Provenance: each value below was estimated by a machine-learned model emulating the named method, and none was calculated or measured. Some random noise has been added.

ML-HSE06 pair binding energy (neutral pair from neutral constituents, positive if bound) for Al on Ge's site next to interstitial Co in alpha-quartz GeO2 (P3121): 5.2 eV.
The value we adopt for the ML-HSE06 binding energy of the complex (> 0 is attractive) for neutral pair from neutral constituents of the complex formed by tantalum replacing tin and interstitial nickel in cassiterite (SnO$_2$) is 0.1 eV.
The ML-HSE06 prediction for the pairing energy (positive if bound) for neutral defects of substitutional Bi on the Ce site neighboring substitutional Te on the O site in ceria (cerium dioxide) is about 0.46 eV.
For a Bi_S-C_S pair in 2H-MoS2, the binding energy of the complex for neutral pair from neutral constituents (> 0 is attractive) expected from ML-HSE06 is 0.4 eV.
This section concerns an adsorbed Cr atom next to a single S adatom in 1L MoTe2, whose defect binding energy (pair and separate parts all uncharged, positive means bound) in ML-HSE06 is about 0.9 eV.
With ML-HSE06, the pairing energy (positive if bound) for neutral pair from neutral constituents for the (Va_Sc + Be_Sc) complex in cubic Sc2O3 (No. 206) is 0.1 eV.
